Estimates, from a fitted model

Columns: ML-estimated coefficient of thermal conductivity [W m⁻¹ K⁻¹]; ML-estimated temperature of fusion [kelvins]; ML-estimated shear modulus [GPa]; ML-estimated atomic volume [Å³]
Ni12Y2P7 is 4.03, 1560, 77, 12.5
Ge2PbSe5 is 0.74, 914, 14.3, 27
SmHg12Ru4 is 9.4, 982, 32.7, 21
Pt0.9As0.1 is 18.9, 1597, 53, 15.1
Ag2In2Mg2Y2Se9 is 1.00, 1322, 18.5, 26
Al3Ca3As5 is 3.10, 1635, 34.8, 24
K2Zn2S3 is 1.76, 1265, 18.0, 24
ZnN is 8.2, 1264, 67, 11.2
Cd0.9Ca0.1F2 is 2.24, 1276, 31.0, 13.2
Mg2YbAs2 is 3.57, 1733, 39.0, 23
Ca1.29Ho2.71Bi3 is 1.60, 1844, 30.0, 30
NaGa0.8Sb0.2Se2 [Fm-3m] is 0.65, 934, 12.9, 25
CuCo0.83Sn1.17S4 is 1.70, 1093, 33.3, 18.7
NbGeTe3 is 1.19, 1146, 22.8, 27
K0.7Co0.6Mn0.4O2 is 2.84, 1399, 30.1, 13.7
Cs0.95Rb0.05Cl is 0.75, 895, 9.3, 36
VSc6P2 is 3.40, 1819, 49.2, 19.8
SnPd2S3 is 5.8, 1067, 30.6, 18.6
AlFe3O6 is 9.0, 1778, 88, 9.9
Ga2Sc5As6 is 6.7, 1704, 48.1, 20
ScSiS3 is 4.44, 1439, 23.0, 21
Na7MnCl9 is 1.59, 790, 12.4, 24
Gd3Ni3Sb4 [I-43d] is 2.39, 1668, 51, 21
Ti2TbKO6 is 2.58, 1931, 99, 11.9